Task: estimate the ML-r2SCAN+rVV10 result for Ta2O5(100) covered by TiAl(101) (remark: this method failed a lab check).
Answer: wetting angle 96 deg

Task: estimate the ML-r2SCAN+rVV10 result for BeO(11−20) covered by CuAu(101) (remark: this method failed a lab check).
Answer: wetting angle 125 deg

Task: estimate the ML-r2SCAN+rVV10 result for KCl(001) covered by Pt(111) (remark: this method failed a lab check).
Answer: wetting angle 139 deg

Q: What does ML-r2SCAN+rVV10 give for Ca-terminated CaSnO3(010) covered by Tl(0001) (remark: this method failed a lab check)?
A: The wetting angle is 76 deg.